Compound; Space group; Theory; Result
ScTa3Tc3N7; Pmn21; ML-r2SCAN meta-GGA; modulus of rigidity (G) 192 GPa
MgHf3Zn4; Pmmm; ML-r2SCAN meta-GGA; ωp 3.21 eV